Values estimated by a neural network for real and hypothetical materials

ML-r2SCAN run on tetragonal ScYSi in I4/mmm, No. 139 finished: vibrational Helmholtz energy A_vib at 100 K = 31.0 meV atom⁻¹
ML-r2SCAN run on Ir8In2As in P4/mmm finished: vibrational Helmholtz energy A_vib at 100 K = 19.1 meV atom⁻¹
ML-r²SCAN+rVV10 run on CaCd2CuTe4 in P42/nmc finished: vibrational Helmholtz energy A_vib at 100 K = 9.1 meV atom⁻¹
ML-r2SCAN run on orthorhombic ScBeNa3Si2O8 in P21212, No. 18 finished: vibrational Helmholtz energy A_vib at 100 K = 80.7 meV atom⁻¹
ML-r2SCAN run on orthorhombic PdMg2La in Cmcm, No. 63 finished: vibrational Helmholtz energy A_vib at 100 K = 21.1 meV atom⁻¹
ML-r²SCAN+U run on orthorhombic CrYO4 in Cmcm, No. 63 finished: vibrational Helmholtz energy A_vib at 100 K = 67.4 meV atom⁻¹
ML-r²SCAN+U run on rhombohedral HfMgF6 in R-3m, No. 166 finished: vibrational Helmholtz energy A_vib at 100 K = 49.3 meV atom⁻¹
ML-r2SCAN run on tetragonal PdLa2RaO5 in P4/mbm, No. 127 finished: vibrational Helmholtz energy A_vib at 100 K = 43.4 meV atom⁻¹
ML-r²SCAN+U run on monoclinic Ta3MnO8 in Cm, No. 8 finished: vibrational Helmholtz energy A_vib at 100 K = 63.5 meV atom⁻¹
ML-r2SCAN run on tetragonal TlZrLi2S4 in I-42m, No. 121 finished: vibrational Helmholtz energy A_vib at 100 K = 32.6 meV atom⁻¹
ML-r2SCAN run on monoclinic AgAsO4 in C2/c, No. 15 finished: vibrational Helmholtz energy A_vib at 100 K = 71.0 meV atom⁻¹
ML-r²SCAN+rVV10 run on tetragonal MnCd2MgTe4 in I-4, No. 82 finished: vibrational Helmholtz energy A_vib at 100 K = 13.3 meV atom⁻¹
ML-r²SCAN+rVV10 run on trigonal GaGeO3 in P-31m, No. 162 finished: vibrational Helmholtz energy A_vib at 100 K = 73.5 meV atom⁻¹
ML-r²SCAN+rVV10 run on tetragonal Ba5OSe4 in I4, No. 79 finished: vibrational Helmholtz energy A_vib at 100 K = 10.9 meV atom⁻¹
ML-r²SCAN+U run on rhombohedral RbVTe2O8 in R-3, No. 148 finished: vibrational Helmholtz energy A_vib at 100 K = 63.4 meV atom⁻¹
ML-r2SCAN run on CaMgAuAl in C2/m finished: vibrational Helmholtz energy A_vib at 100 K = 26.0 meV atom⁻¹
ML-r²SCAN+U run on ZnP2O4 in Fd-3m finished: vibrational Helmholtz energy A_vib at 100 K = 76.7 meV atom⁻¹
ML-r2SCAN run on Ag2ZnIn2Se5 in Cm finished: vibrational Helmholtz energy A_vib at 100 K = 14.1 meV atom⁻¹
ML-r2SCAN run on SrHg in Pnma finished: vibrational Helmholtz energy A_vib at 100 K = -1.0 meV atom⁻¹
ML-r2SCAN run on PdP2O6 in Pmna finished: vibrational Helmholtz energy A_vib at 100 K = 97.6 meV atom⁻¹
ML-r2SCAN run on ScNb3O in P4/mmm finished: vibrational Helmholtz energy A_vib at 100 K = 38.5 meV atom⁻¹
ML-r2SCAN run on monoclinic Sn4NaRbK6O12 in C2/m, No. 12 finished: vibrational Helmholtz energy A_vib at 100 K = 48.8 meV atom⁻¹
ML-r2SCAN run on tetragonal Zn3Ta2Hf3 in I4/mmm, No. 139 finished: vibrational Helmholtz energy A_vib at 100 K = 18.5 meV atom⁻¹
ML-r2SCAN run on cubic PtTeAs in P213, No. 198 finished: vibrational Helmholtz energy A_vib at 100 K = 18.8 meV atom⁻¹
ML-r2SCAN run on tetragonal Zn2SrMgO4 in I-42m, No. 121 finished: vibrational Helmholtz energy A_vib at 100 K = 55.9 meV atom⁻¹
ML-r2SCAN run on MgIn2GeN4 in P1 finished: vibrational Helmholtz energy A_vib at 100 K = 70.3 meV atom⁻¹
ML-r2SCAN run on tetragonal Au2Sr5O8 in I4/mmm, No. 139 finished: vibrational Helmholtz energy A_vib at 100 K = 47.2 meV atom⁻¹
ML-r2SCAN run on monoclinic Cd2Zn2CaSO8 in Pm, No. 6 finished: vibrational Helmholtz energy A_vib at 100 K = 65.5 meV atom⁻¹
ML-r2SCAN run on triclinic SnCaF6 in P-1, No. 2 finished: vibrational Helmholtz energy A_vib at 100 K = 45.8 meV atom⁻¹
ML-r2SCAN run on ThSb3 in R3 finished: vibrational Helmholtz energy A_vib at 100 K = 9.5 meV atom⁻¹
ML-r2SCAN run on Sb2Te4O11 in C2/c finished: vibrational Helmholtz energy A_vib at 100 K = 56.6 meV atom⁻¹
ML-r²SCAN+U run on Mg2CrSb2MoF19 in P-1 finished: vibrational Helmholtz energy A_vib at 100 K = 51.6 meV atom⁻¹